Estimates, from a fitted model

For each compound: ML-estimated static dielectric constant; ML-estimated fundamental band gap [eV]
Rb2Zn3As4O14 = 7.9, 4.4
S$_{7}$Ti$_{2}$Er$_{2}$ = 41, 0.79
HoTiNbO$_{6}$ = 26, 3.7
Na3ScB2S6 = 11, 2.8
Ba$_{6}$Zn$_{4}$Sn$_{7}$O$_{24}$ = 13, 3.5
K$_{3}$Co$_{2}$HSeO$_{6}$ (space group Cc) = 7.3, 2.8
CaCs(SiO$_{3}$)$_{2}$ (space group C2/c) = 7.7, 6.8
Ba$_{2}$HoNbO$_{6}$ (barium holmium niobate) = 39, 3.8